{"formula": "titanium ruthenium sulfide (Ti4RuS8)", "sg": "C2/m, no. 12", "case": "(001) slab", "xc": "ML-r2SCAN meta-GGA", "hydrogen adsorption energy calculated with the r²SCAN functional [eV]": -0.16}
{"formula": "53.7La2O3·37.4TiO2·5.7Al2O3·3.3Ta2O5 glass", "xc": "ML-r2SCAN+rVV10", "remark": "a learned potential made the glass", "E_form [eV per atom]": -3.63}